Read every value below as a machine-learned estimate of what the stated method would give, not as a calculation or measurement. Some random noise has been added.

Our ML-estimated DFT-HSE06 estimate of the binding energy of the complex (neutral defects, positive = bound) for F on O's site next to interstitial Zn in wurtzite ZnO (P63mc) is 0.1 eV.
Density functional theory with ML-estimated r2SCAN+rVV10 puts the relaxed work of separation (impurity left on the energetically preferred surface) for V-terminated V2AlC(0001) covered first with 1.4e15 atoms/cm² of P and then with Bi(0001) (remark: this method has passed no lab check, and failed one on pairs that react) at 0.47 J m⁻².
ML-estimated DFT-r2SCAN interface segregation energy (referenced to the dopant inside the semiconductor, negative if the best interface site attracts it) for an interface between Mo3Si and Si(110) containing an interstitial Li atom (remark: an idealized interface): -0.71 eV.
The ML-estimated DFT-HSE06 value of the binding energy (positive if they attract) (between neutral defects) for the Pd_{i}–N_{O} complex in quartz (SiO2) (P3221) is 5.2 eV.
Next is the ZrB12/Si(110) interface with the Sn-on-Si substitution (remark: an idealized interface), where ML-estimated DFT-r2SCAN puts the segregation energy per dopant atom at 0.0 eV.
The E_bind (neutral pair from neutral constituents, positive if bound) that ML-estimated DFT-HSE06 assigns to Cd on Ge's site next to interstitial Ag in diamond-cubic Ge (Fd-3m) is 1.3 eV.
Evaluating the pairwise binding energy for the Pt adatom next to the Ba-on-Mo substitution in ML MoS2 (remark: all defects neutral) with ML-estimated DFT-HSE06 gives about 2.56 eV.
